{"formula": "FeGaCl₄", "sg": "Pnna", "xc": "ML-HSE06", "predicted band gap [eV]": 3.03}
{"formula": "Pd₃BeMgLi₂Ba₂", "sg": "P3m1", "xc": "ML-r2SCAN", "phonon-limited resistivity at 300 K [μΩ cm]": 31.4}
{"formula": "TaAlF₆", "sg": "R3̄m", "xc": "ML-HSE06", "predicted band gap [eV]": 2.33}
{"formula": "Pt2Se", "sg": "P21/m", "xc": "ML-HSE06", "predicted band gap [eV]": 0.00}
{"formula": "YCsBr₄", "sg": "P2₁/c", "case": "temperature: 300", "xc": "ML-r2SCAN", "mean lattice thermal conductivity with one isotope of each element at 300 K by the Boltzmann equation in r2SCAN [W/(m K)]": 0.280}
{"formula": "CdZnSe₂", "sg": "R3m", "case": "cadmium-on-selenium antisite", "xc": "ML-r2SCAN+rVV10 with HSE06 band edges", "remark": "further charges may be stable", "transition level above valence band (0/-1) [eV]": 1.94}
{"formula": "AlₓGa₁₋ₓAs (x = 0.25)/AlAs grown on ZnSe(001)", "xc": "ML-HSE06 + SOC", "remark": "this method failed a lab check", "hole barrier from the first layer into the second [eV]": 0.44}
{"formula": "CdPd₃La₂", "sg": "Pnma", "case": "(121)-oriented surface", "xc": "ML-r2SCAN", "work function [eV]": 3.22}
{"formula": "Sr₆N₃H₂Br", "sg": "P3̄m1", "xc": "ML-r2SCAN", "bulk modulus [GPa]": 47.9}
{"formula": "CrB-type NiB(110) on orthorhombic CaSO₄(001)", "xc": "ML-r2SCAN+rVV10 with HSE06 band edges", "remark": "this method failed a lab check", "electron barrier [eV]": 3.82}
{"formula": "MnSeTiO₆", "sg": "P3̄1c", "xc": "ML-r2SCAN+U", "mean electron effective mass [m_e]": 1.09}
{"formula": "SiAsSbTe glass (atomic ratio Si:As:Sb:Te = 8:6:11:75)", "xc": "an ML model of a learned potential", "density [g/cm³]": 5.50}
{"formula": "Rh₂MnV₅", "sg": "P4̄m2", "case": "(201)-oriented surface", "xc": "ML-r2SCAN", "surface energy [J/m2]": 2.76}
{"formula": "amorphous As94Al6 oxynitride with 35% N", "xc": "ML-r2SCAN", "remark": "a learned potential made the glass", "formation energy [eV/atom]": -1.30}
{"formula": "Al₀.₈₇₅Ga₀.₁₂₅As₀.₅₆₂₅P₀.₄₃₇₅/AlₓGa₁₋ₓAs (x = 0.25) grown on GaAs(110)", "xc": "ML-HSE06 + SOC", "remark": "this method failed a lab check", "electron barrier from the first layer into the second [eV]": 0.15}
{"formula": "Ga₂As₂Te₅", "sg": "P3̄m1", "xc": "ML-r2SCAN+rVV10", "shear modulus [GPa]": 18.6}